| crystal | space group | theory | remark | result |
|---|---|---|---|---|
| In0.3125Ga0.6875As0.6875P0.3125/Ge0.875Sn0.125 on GaSb(001) | - | ML-HSE06 + spin-orbit coupling | this method failed a lab check | barrier height for holes going from the first layer to the second layer -0.52 eV |
| Bi2O3F | #38 | ML-r2SCAN+rVV10 | - | bulk modulus B_0 98 GPa |
| melt-quenched amorphous SiHfON (21.6 at.% Si, 19.1 at.% Hf, 14.8 at.% O and 44.4 at.% N) | - | ML-r²SCAN | a learned potential made the glass | DC dielectric constant 15.3 |
| Ga0.3125In0.6875As/In0.25Al0.75As0.1875Sb0.8125 on a (001) InAs0.9375Sb0.0625 substrate | - | ML-HSE06 + spin-orbit coupling | this method failed a lab check | barrier height for electrons going from the first layer to the second layer 1.40 eV |